# Neural-network predictions for materials that may not exist (not first-principles results)

[ML-r2SCAN+rVV10] Ti2AsSe2 (space group R-3m): plasma energy ħω_p = 3.2 eV
[ML-r2SCAN+rVV10] In5Ga2Bi5 (space group C2/m): plasma energy ħω_p = 5.2 eV
[ML-r2SCAN+U] Sr2CoReO6 (space group R-3): plasma energy ħω_p = 1.2 eV
[ML-r2SCAN] Ir6BeGa4Al (space group C2/m): plasma energy ħω_p = 5.2 eV
[ML-r2SCAN] Eu4Mg34Sc6Cd5 (space group P63/mmc): plasma energy ħω_p = 2.1 eV
[ML-r2SCAN] Th2Fe3Ni3 (space group I-4m2): plasma energy ħω_p = 2.2 eV
[ML-r2SCAN] Sr9Mg3Al12Ga8 (space group P-4m2): plasma energy ħω_p = 2.8 eV
[ML-r2SCAN] MnCoMoIr (space group Pm): plasma energy ħω_p = 3.5 eV
[ML-r2SCAN] Sc3Zn (space group Pnma): plasma energy ħω_p = 1.3 eV
[ML-r2SCAN] Cu4GeSe4 (space group R3m): plasma energy ħω_p = 1.8 eV
[ML-r2SCAN] Co25Al4 (space group I-43m): plasma energy ħω_p = 4.2 eV
[ML-r2SCAN] YCo3Cu2 (space group P6/mmm): plasma energy ħω_p = 4.0 eV